Output of a DFT surrogate for real and hypothetical materials (not first-principles results)

1. (101)-oriented Ca₂Ni₂Al surface (Immm): ML-r2SCAN+rVV10 surface energy 1.10 J/m2
2. Mo5Se6 (C2/m), (22-1) surface: ML-r2SCAN+D4 surface energy 0.42 J/m2
3. (111)-oriented Sr₃AuRh surface (Pnma): ML-r²SCAN surface energy 0.54 J/m2
4. (40-1)-oriented HgCd₃Nb₄O₁₄ surface (C2/m): ML-r²SCAN surface energy 0.98 J/m2
5. (01-1)-oriented Sr₃Ge₂Sc₆O₁₆ surface (P-1): ML-r²SCAN surface energy 1.02 J/m2
6. (100)-oriented TaNi₅ surface (Cmmm): ML-r²SCAN surface energy 2.62 J/m2
7. (010)-oriented ZnIr₆Cu₅ surface (Cmmm): ML-r²SCAN surface energy 1.97 J/m2
8. (100)-oriented TiMn₂RuPt₂O₈ surface (Fd-3m): ML-r²SCAN surface energy 1.22 J/m2